Estimated by a model fitted to DFT

* cubic Pd3Sn(100) deposited on L21 Co2FeSi(110): surrogate r2SCAN+rVV10 W_sep 3.71 J m-2
* β-Mo2N(001) deposited on cubic iron(110): surrogate r2SCAN+rVV10 W_sep 3.75 J m-2
* bcc molybdenum(100) deposited on cubic Ca3BiN(100): surrogate r2SCAN+rVV10 (remark: this method failed a lab check: work of separation) W_sep 1.69 J m-2
* face-centered cubic nickel(110) deposited on orthorhombic disilicon dinitride oxide (110): surrogate r2SCAN+rVV10 (remark: this method failed a lab check: work of separation) W_sep 2.16 J m-2
* Fm-3m NbC(100) on Pnnm NiSb2(010): surrogate r2SCAN+rVV10 W_sep 1 J m-2
* cubic TbHg(111) deposited on half-Heusler TmNiSb(100): surrogate r2SCAN+rVV10 (remark: this method failed a lab check: work of separation) W_sep 2.38 J m-2
* Fm-3m YB12(111) on Pm-3m NdZn(110): surrogate r2SCAN+rVV10 W_sep 3.5 J m-2
* nickel monosilicide (111)/gallium(010) interface: surrogate r2SCAN+rVV10 (remark: this method has passed no lab check, and failed one on pairs that react) W_sep 2.37 J m-2
* cubic potassium hexafluorosilicate (111) deposited on orthorhombic disilicon dinitride oxide (100): surrogate r2SCAN+rVV10 W_sep 0.21 J m-2
* P-4m2 Si3Ge(110) [diamond structure (100)] on P21/c LaTaO4(100): surrogate r2SCAN+rVV10 W_sep 1.3 J m-2
* orthorhombic Ag3Sn(001) deposited on rutile iridium oxide (110): surrogate r2SCAN+rVV10 W_sep 1.83 J m-2
* Pm-3m YPt3(110) on P63mc InN(11-20): surrogate r2SCAN+rVV10 (remark: this method failed a lab check: work of separation) W_sep 2.52 J m-2
* anti-ThCr2Si2-type La2BiO2(101) deposited on tetragonal molybdenum disilicide (101): surrogate r2SCAN+rVV10 W_sep 1.54 J m-2
* trigonal CaCd2As2(10-11) deposited on P-AuBr(001): surrogate r2SCAN+rVV10 W_sep 0.29 J m-2
* P63/mmc Sm(0001) on P-6m2 ZrTe(10-11): surrogate r2SCAN+rVV10 W_sep 2.21 J m-2
* hexagonal titanium(0001) deposited on orthorhombic TaNi3(001): surrogate r2SCAN+rVV10 W_sep 5.23 J m-2
* bcc chromium(100) deposited on cubic lithium selenide (110): surrogate r2SCAN+rVV10 (remark: this method failed a lab check: work of separation) W_sep 0.91 J m-2
* orthorhombic Sr3P4(110) deposited on half-Heusler VFeSb(100): surrogate r2SCAN+rVV10 W_sep 1.81 J m-2
* zinc gallate (001)/silver(111) interface: surrogate r2SCAN+rVV10 (remark: this method failed a lab check: a work of adhesion's change between two substrates) W_sep 1.07 J m-2
* R-3m KLaO2(10-14) on I41/a SrWO4(112): surrogate r2SCAN+rVV10 W_sep 0.86 J m-2
* orthorhombic scandium digermanide (010) deposited on cubic Laves phase HfMo2(110): surrogate r2SCAN+rVV10 W_sep 4.33 J m-2
* I41/amd WB(001) on P43212 ZnP2(001): surrogate r2SCAN+rVV10 (remark: this method failed a lab check: work of separation) W_sep 1.79 J m-2
* I41/amd WB(001) on P4/mmm TiAlN2(001) [rock salt (100)]: surrogate r2SCAN+rVV10 W_sep 2.83 J m-2
* tetragonal Mn2Au(001) deposited on cubic barium stannate (100): surrogate r2SCAN+rVV10 (remark: this method failed a lab check: work of separation) W_sep 2.42 J m-2
* monoclinic HgCdO2(100) deposited on tetragonal tristrontium silicate (101): surrogate r2SCAN+rVV10 W_sep 1.33 J m-2
* I41md NbP(103) on I41/amd YSi2(103): surrogate r2SCAN+rVV10 W_sep 1.97 J m-2
* hexagonal NdGa2(10-12) deposited on cubic MgAg(110): surrogate r2SCAN+rVV10 W_sep 1.73 J m-2
* cubic indium phosphide (100) deposited on orthorhombic iron diselenide (101): surrogate r2SCAN+rVV10 W_sep 1.11 J m-2
* hexagonal vanadium phosphide (10-10) deposited on D022 NbGa3(101): surrogate r2SCAN+rVV10 W_sep 2.44 J m-2
* Sr(111) on PbO(001) (litharge structure): surrogate r2SCAN+rVV10 (remark: this method failed a lab check: a work of adhesion's change between two substrates) W_sep 0.43 J m-2
* defect chalcopyrite zinc aluminum telluride (100) deposited on orthorhombic YCuS2(100): surrogate r2SCAN+rVV10 W_sep 0.21 J m-2
* trigonal IrGe4(0001) deposited on tetragonal Hf2Ge(112): surrogate r2SCAN+rVV10 W_sep 3.85 J m-2